Estimated by a model fitted to DFT

{"compound": "Fm-3m KCl(100) on R-3m CuGaO2(11-20)", "method": "ML-estimated r2SCAN+rVV10", "work of separation [J/m²]": 0.44}
{"compound": "fcc Pt(111) on top of antifluorite Rh2P(110)", "method": "ML-estimated r2SCAN+rVV10", "work of separation [J/m²]": 3.4}
{"compound": "rhombohedral Bi(0001) on top of α-Ta(110)", "method": "ML-estimated r2SCAN+rVV10", "work of separation [J/m²]": 1.51}
{"compound": "anti-ThCr2Si2-type Gd2BiO2(101) on top of orthorhombic Pt3Ge2(100)", "method": "ML-estimated r2SCAN+rVV10", "work of separation [J/m²]": 1.93}
{"compound": "fluorite-type DyH2(111) on top of tetragonal NbPd3(101)", "method": "ML-estimated r2SCAN+rVV10", "work of separation [J/m²]": 2.8}
{"compound": "film of Al(001) on Ta-terminated tungsten carbide-structured TaN(10−11)", "method": "ML-estimated r2SCAN+rVV10", "remark": "this method has passed no lab check, and failed one on pairs that react", "work of separation [J/m²]": 3.54}
{"compound": "P63/mmc Sr(10-10) on P6/mmm NbAu2(10-10)", "method": "ML-estimated r2SCAN+rVV10", "work of separation [J/m²]": 2.66}
{"compound": "cubic TiW(111) [bcc (111)] on top of B2 TiTc(111)", "method": "ML-estimated r2SCAN+rVV10", "work of separation [J/m²]": 7.94}
{"compound": "rhombohedral Bi(0001) on top of tetragonal CoGa3(111)", "method": "ML-estimated r2SCAN+rVV10", "work of separation [J/m²]": 0.82}
{"compound": "cubic LuMg(110) on top of tetragonal Nb5Ge3(101)", "method": "ML-estimated r2SCAN+rVV10", "work of separation [J/m²]": 3.05}
{"compound": "orthorhombic Cr3C2(100) on top of tetragonal BaMoO4(001)", "method": "ML-estimated r2SCAN+rVV10", "remark": "this method failed a lab check: work of separation", "work of separation [J/m²]": 1.84}
{"compound": "orthorhombic TaNi3(010) on top of β′-NbRu(101)", "method": "ML-estimated r2SCAN+rVV10", "work of separation [J/m²]": 5.22}
{"compound": "Fm-3m Ir(111) on I4/mmm MoSi2(110)", "method": "ML-estimated r2SCAN+rVV10", "work of separation [J/m²]": 5.17}
{"compound": "film of Ce(111) on TaN-terminated ε-TaN-structured TaN(0001)", "method": "ML-estimated r2SCAN+rVV10", "remark": "this method has passed no lab check, and failed one on pairs that react", "work of separation [J/m²]": 3.71}
{"compound": "hexagonal Na3As(10-10) on top of hexagonal Al5C3N(0001)", "method": "ML-estimated r2SCAN+rVV10", "work of separation [J/m²]": 0.45}
{"compound": "fcc Cu(111) on top of orthorhombic AuSn4(010)", "method": "ML-estimated r2SCAN+rVV10", "work of separation [J/m²]": 1.9}
{"compound": "cubic NbC(100) on top of cubic ZnSe(110)", "method": "ML-estimated r2SCAN+rVV10", "remark": "this method failed a lab check: work of separation", "work of separation [J/m²]": 0.54}
{"compound": "tetragonal TiAl(101) on top of hexagonal Hf5Al3N(10-10)", "method": "ML-estimated r2SCAN+rVV10", "work of separation [J/m²]": 3.12}
{"compound": "orthorhombic YGe3(001) on top of hexagonal SrIn2P2(0001)", "method": "ML-estimated r2SCAN+rVV10", "remark": "this method failed a lab check: work of separation", "work of separation [J/m²]": 2}
{"compound": "P63/mmc Ti(0001) on P6422 TaSi2(10-11)", "method": "ML-estimated r2SCAN+rVV10", "work of separation [J/m²]": 4.57}
{"compound": "hexagonal Co(10-11) on top of face-centered cubic Ag(111)", "method": "ML-estimated r2SCAN+rVV10", "work of separation [J/m²]": 2.61}
{"compound": "L12 VRh3(100) on top of cubic YZn(100)", "method": "ML-estimated r2SCAN+rVV10", "work of separation [J/m²]": 4.04}
{"compound": "hexagonal SrPd5(11-21) on top of orthorhombic Mg2SiO4(010)", "method": "ML-estimated r2SCAN+rVV10", "remark": "this method failed a lab check: work of separation", "work of separation [J/m²]": 1.47}
{"compound": "cubic Laves phase HfMo2(111) on top of hexagonal SrPd5(11-21)", "method": "ML-estimated r2SCAN+rVV10", "work of separation [J/m²]": 4.59}
{"compound": "P6/mmm NbB2(10-11) on I4/mmm Ca4Sb2O(001)", "method": "ML-estimated r2SCAN+rVV10", "remark": "this method failed a lab check: work of separation", "work of separation [J/m²]": 1.12}
{"compound": "Chevrel-phase Mo3Te4(01-12) on top of cubic PdCu3(110)", "method": "ML-estimated r2SCAN+rVV10", "work of separation [J/m²]": 1.47}
{"compound": "orthorhombic Pd7Se4(010) on top of monoclinic NbSb2(10-1)", "method": "ML-estimated r2SCAN+rVV10", "work of separation [J/m²]": 1.58}
{"compound": "Ca(111) on Ta-ended Ta2N(10−11) (ε-Fe2N structure)", "method": "ML-estimated r2SCAN+rVV10", "remark": "this method has passed no lab check, and failed one on pairs that react", "work of separation [J/m²]": 2.52}
{"compound": "tetragonal MnPd(110) on top of orthorhombic BiF3(101)", "method": "ML-estimated r2SCAN+rVV10", "remark": "this method failed a lab check: work of separation", "work of separation [J/m²]": 1.19}
{"compound": "I4/mmm In(101) on P-3m1 Nd2O2S(0001)", "method": "ML-estimated r2SCAN+rVV10", "remark": "this method failed a lab check: work of separation", "work of separation [J/m²]": 0.61}
{"compound": "orthorhombic TiGe2(111) on top of hexagonal NiAs(10-11)", "method": "ML-estimated r2SCAN+rVV10", "work of separation [J/m²]": 2}
{"compound": "tetragonal MoSi2(110) on top of hexagonal YCu5(0001)", "method": "ML-estimated r2SCAN+rVV10", "work of separation [J/m²]": 3.55}